Estimates, from a fitted model

Columns: ML-estimated electron affinity E_A [electron volts]; ML-estimated enthalpy of formation [eV/at.]; ML-estimated static dielectric constant; ML-estimated bulk modulus [GPa]
RbSnCl3 [Pm-3m], 3.5, -1.57, 30, 21.9
Cl0.92Br0.08, 4.1, -0.15, 3.5, 6.9
Na2MnICl3, 2.1, -1.69, 6.7, 23.3
K3H2Cl5, 0.9, -1.66, 5.4, 16.4
ZnH8C2S2P2.4N3.6 [P21/c], 2.2, -0.25, 5.2, 15.3
RbHgZr3S3As3, 3.3, -1.23, 20, 46.8
BaAg2SiSe4, 3.8, -0.90, 12, 42.3
InH5CI3N2, 3.6, -0.35, 6.4, 10.6